According to ML-r2SCAN+rVV10, without spin-orbit coupling, averaged at 300 K, over all directions, Sn2GeO4 (Pbam, No. 55) has an average hole effective mass of 1.00 m_0.